## Ir5Al6 (space group C2/m), (11-1) surface plane
ML-r²SCAN results
surface energy: 1.98 J/m2

## a-Sn0.8Sr0.2O1.54N0.17 on GaN
ML-r2SCAN with hybrid band edges results
remark: a learned potential made the glass; this method failed a lab check
electron barrier: -0.66 eV

## amorphous Zn54Sb27La19 oxide
ML-r²SCAN results
remark: a learned potential made the glass
static dielectric constant: 16.2

## Ca5AgGe5Pt3 (space group I4/mmm)
ML-r²SCAN results
shear modulus: 36.4 GPa

## SrV5Br12 (space group P1)
ML-r2SCAN+U+rVV10 results
hole mass: 21.9 m_e

## CaPtSi2O6 (space group Cmmm), (111) surface plane
ML-r2SCAN+rVV10 results
ionization energy: 5.31 eV

## Ca2Sc2O5 (space group P21/c)
ML-r2SCAN+rVV10 results
bulk modulus: 129 GPa

## Ru3Nb–a-ZrO2 interface
ML-r²SCAN results
remark: a learned potential made the glass
unrelaxed work of separation: 2.59 J/m²

## NaSrInCl6 (space group P-31c)
ML-r2SCAN+rVV10 results
formation energy: -2.08 eV/atom

## Pa2HfO7 (space group R-3m)
ML-r²SCAN results
static dielectric constant: 30.6

## ZrNi/ZnTe (110) Schottky junction
ML-r²SCAN results
interface energy: 0.29 J/m²

## MgI2 (0001) grown on BaAgP (10-10), fit 2
ML-r2SCAN+rVV10 with HSE06 band edges results
valence offset (film less substrate): -3.56 eV

## BaSi on amorphous HfO2 with 2 O/nm² between them
ML-r²SCAN results
remark: a learned potential made the glass; this method failed a lab check
effective work function: 3.40 eV

## BaRh6Be4 (space group P6/mmm)
ML-r²SCAN results
formation energy: -0.37 eV/atom

## PbNa2I2 (space group R-3m), (11-20) surface plane
an ML model of the study of adsorption in HSE06+D4 (starting from r2SCAN's structures) results
adsorption energy of H by HSE06+D4: 0.65 eV

## Y12Fe6Co3Cu16Ni32 (space group P4/mmm)
ML-r2SCAN, quasi-harmonic to first order results
mean linear thermal expansion at 300 K by r2SCAN: 11.8 10⁻⁶/K

## AlInP2 (001) [zincblende (100)]/NaBr (100)
ML-r2SCAN+rVV10 results
remark: this method failed a lab check
work of separation: 0.45 J/m²

## Y2ScZrSnSiN (space group C2/m)
ML-r²SCAN results
formation energy: -1.14 eV/atom

## CsPt2S3 (space group R-3m)
ML-HSE results
electronic permittivity: 6.43

## Na2CeCl6 (space group P-3m1), (10-10) surface plane, from the bulk band edges
ML-r2SCAN+rVV10 results
ionization energy: 7.53 eV

## MoY on amorphous ZrO2
ML-r²SCAN results
remark: a learned potential made the glass
unrelaxed work of separation: 3.97 J/m²

## Zn10Cd3Ni2O15 (space group P2/m), temperature: 300
ML-r²SCAN results
mean lattice thermal conductivity with one isotope of each element at 300 K by the Boltzmann equation in r2SCAN: 7.8 W/(m K)

## Ta16AlV3Si9B (space group P4/mcc)
ML-r²SCAN results
formation energy: -0.59 eV/atom

## MgZnSe2 (space group I-42d), (001) surface
ML-r²SCAN results
surface energy: 0.66 J/m2